Estimates, from a fitted model

Columns: ML-estimated enthalpy of formation ΔH_f [eV/at.]; ML-estimated Debye temperature [K]; ML-estimated bulk modulus [gigapascals]; ML-estimated Young's modulus [GPa]; ML-estimated thermal conductivity [W/(m K)]
In3Ag -0.04 140 49.8 30 53
BiNb -0.08 230 92 120 4.82
BiS0.46Se0.54I -0.38 130 23.5 30 0.57
AlCl4Rb -2.1 170 11.0 14 0.77
Eu2MoSe6 -1.2 180 43.0 45 1.49
Gd5As3 -1.3 230 68 90 2.43
F10In3K -2.8 310 52 64 2.09
Ca3MoO6 -2.9 500 123 160 2.91
Pd34S11 -0.22 230 135 100 6.9
KNaO -1.4 370 40.5 51 2.67
F2ILiO2 -1.5 260 26.4 39 0.86
Ag9NaTe5 -0.20 140 47.9 33 0.216
Sn2AuI7 -0.38 100 13.3 16 0.403
Cl9Cr2Ho3S3 -2.0 210 33.4 42 1.27
Dy3InS12Si3 -1.4 290 56 68 1.13
F4NRb -1.5 170 11.5 14 0.95
NbSi2S6 -0.9 270 26.3 42 3.59
Cl2Fe2I3Na3O14 -0.9 270 35.1 43 1.46
B3Ca4N9V2 -1.3 530 101 130 6.5
Cr5Ge2 -0.13 500 125 210 6.9
Ag2C2 (Immm) 0.61 260 74 79 18.3
Hf0.06Ta0.94C0.994 -0.75 590 342 511 41.6
Ba3F8Pb (Fm-3m) -3.7 260 57 66 1.50
Al4O4Si -2.5 630 114 160 7.2